Compound, Symmetry, Theory, Electron effective mass m* [m_e]
Tb2Au5F21, P-1, ML-r2SCAN meta-GGA, 7.1
tetragonal F6LiTlZn, P42nm, ML-r²SCAN+U, 0.62
C22H12Ir2O2P, P-1, ML-r²SCAN+rVV10, 4.6
tetragonal BiKO12P4, I4/m, ML-r2SCAN meta-GGA, 2.44
orthorhombic Ir2O8Rb3Si, Pmc21, ML-r2SCAN meta-GGA, 5.7
monoclinic O8P2SrV, C2/m, ML-r²SCAN+U, 6.9
monoclinic CaMnO7P2, P21, ML-r²SCAN+U, 0.54
orthorhombic O8Se3Ti, Fdd2, ML-r²SCAN+rVV10, 4.2
monoclinic BaHf4Se12Y2, C2/m, ML-r²SCAN+rVV10, 0.66
trigonal Na2Se2Sr, P-3m1, ML-r2SCAN meta-GGA, 0.275
monoclinic C7H7Br2N, P21/c, ML-r²SCAN+rVV10, 4.6
BaSrAsP3, Cmc21, "ML-HSE06 with spin-orbit coupling where it matters, over all directions", 0.40
Ca2AgScSe4, P2/m, ML-r2SCAN meta-GGA, 0.64
monoclinic ordered K1.5Na0.5ZrSe3, C2/m, ML-r²SCAN+rVV10, 1.07
C17H16BrNO2, P21, ML-r²SCAN+rVV10, 7.0
monoclinic AlB2O18P3Zn6, P21, ML-r2SCAN meta-GGA, 0.50
monoclinic ordered Sr1.5Ca0.5BrN, Pc, ML-r²SCAN+rVV10, 0.48
orthorhombic GaH3, Pmma, ML-r2SCAN meta-GGA, 0.43
TlSn3S6N, I-42m, ML-r²SCAN+rVV10, 0.233
hexagonal As3Si3Tl, P63/m, ML-r²SCAN+rVV10, 0.34
triclinic Gd2HfLa12MgO30Te2, P-1, ML-r2SCAN meta-GGA, 1.23
trigonal LaNbO6Ti, P-31c, ML-r2SCAN meta-GGA, 5.6
tetragonal CeKO4RaRb, I-4m2, ML-r2SCAN meta-GGA, 27.1
Rb4MnPaO6, P1, ML-r²SCAN+U, 8.1